These calculated values have been blurred a little, so none is exact

At the approximate HSE06 level, an oxygen-site vacancy in monoclinic zirconia shows a (2+/+) CTL below the CBM of 1.58 eV. At the approximate HSE06 level, a germanium–nitrogen defect pair (Ge_Si–N_Si) in diamond cubic silicon shows a (0/-) CTL below the CBM of -0.28 eV. According to approximate HSE06, a beryllium–vacancy defect pair (Be_B–V_B) in cubic boron arsenide has a (0/-) CTL below the CBM of 1.18 eV. At the approximate HSE06 level, B on Ga's site next to Fe on Ga's site in wurtzite GaN in P63mc shows a (+/0) CTL below the CBM of 3.15 eV. According to approximate HSE06, an oxygen-site vacancy in bixbyite scandium oxide has a (2+/+) CTL below the CBM of 2.12 eV. At the approximate HSE06 level, F on O's site next to a vacancy of Si in Si2N2O in Cmc21 (remark: the host may rearrange around F_O–v_Si(0)) shows a (0/-) CTL below the CBM of 4.1 eV. At the approximate HSE06 level, a hafnium-site vacancy in ordered Hf₀.₅Zr₀.₅O₂ in Pc (modeled as an ordered alloy) (remark: the host may rearrange around v_Hf(-1); v_Hf can rearrange into a lower defect) shows a (-/2-) CTL below the CBM of 3.77 eV. At the approximate HSE06 level, a scandium–titanium defect pair (Sc_Hf–Ti_Hf) in baddeleyite-type hafnium oxide (remark: the host may rearrange around Sc_Hf–Ti_Hf(+1)) shows a (+/0) CTL below the CBM of 4.86 eV. According to approximate HSE06, a hafnium–nitrogen defect pair (Hf_Al–N_O) in θ-alumina in C2/m has a (-/2-) CTL below the CBM of 0.1 eV. At the approximate HSE06 level, a magnesium–vacancy defect pair (Mg_B–V_B) in zinc-blende boron nitride (remark: Mg_B–v_B(-4) may not be converged; Mg_B–v_B can rearrange into a lower defect) shows a (3-/4-) CTL below the CBM of 1.18 eV. According to approximate HSE06, As on Si's site next to interstitial C in 4H-SiC in P63mc has a (0/-) CTL below the CBM of 0.71 eV.